Approximate values: calculated results with some random noise added.

The approximate r2SCAN result for the migration barrier (in all three dimensions) of Ag diffusing interstitially in magnesium monoxide (MgO) (q=+1) is 0.18 eV.
The approximate r2SCAN data give the segregation energy at the deepest site for F in Mo at 600 K as -3.49 eV.
The entry for the Ca_Hf-S_O complex in monoclinic hafnium dioxide (P2_1/c, no. 14) (remark: Ca_Hf–S_O(+4) may not be converged) records the approximate PBE0 transition level above valence band (+4/+2) as about 1.94 eV.
For a system consisting of CF on In2Se3-tet, the approximate r2SCAN+rVV10 with HSE06 band edges electron barrier from the lower sheet into the upper is -0.21 eV.
Density functional theory with approximate HSE06 puts the metastable transition level below conduction band (+3/+2) for Si on C's site next to interstitial C in 4H-SiC (P63mc) (remark: Si_C–C_i(+2) has rearranged away from the named sites) at about 2.6 eV.
Here the migration barrier (in all three dimensions) for the Ti–vacancy pair moving on the Al sublattice in aluminium arsenide (AlAs) (q=-2) is given by approximate r2SCAN as about 1.5 eV.
For the transition level above valence band (+5/+2) of N on O's site next to interstitial H in monoclinic ZrO2 (P21/c) (remark: N_O–H_i(+5) may not be converged), approximate PBE0 yields about 1.65 eV.
The table lists the approximate HSE06 metastable transition level above valence band (+4/+3) for N on O's site in monoclinic ZrO2 (P21/c) as 1.6 eV.
The approximate r2SCAN number for the upper bound on the migration barrier (in all three dimensions) of B migration by the interstitial mechanism in InGaZnO4 (P2/m, ordered crystalline, charge +3) is about 4.10 eV.
With exchange and correlation described by approximate r2SCAN, the valence band offset (Si0.5Ge0.5 less Ge) for the interface of Si0.5Ge0.5 on Ge(001) (remark: the alloy is an ordered stand-in) is about -0.3 eV.
System: the InAs1−xPx (x = 0.0625)/InAs1−xPx (x = 0.1875) heterojunction grown on InAs0.9375P0.0625(001); functional: approximate HSE06+SOC; electron barrier from the first layer into the second: -0.03 eV.
Estimated binding energy (positive if they attract) (Fermi level at the conduction band's bottom) for Ge on Si's site next to interstitial Cu in diamond cubic Si (Fd-3m) (approximate HSE06): about -0.4 eV.
Next is B on N's site next to Mg on B's site in h-BN (P63/mmc), where approximate PBE0 puts the transition level above valence band (+1/0) at about 2.86 eV.
The approximate dielectric-dependent hybrid+SOC hole barrier from the first layer into the second for the AgNbO3/BaxCa1−xTiO3 (x = 0.5) heterojunction grown on AgNbO3(001) is 0.5 eV.
In this work, the transition level above valence band (-1/-2) for the Al_Zn-V_In complex in indium gallium zinc oxide (InGaZnO4) (P2/m, no. 10, an ordered alloy) (remark: Al_Zn–v_In can rearrange into a lower defect) at the approximate HSE06 level is about 1.56 eV.
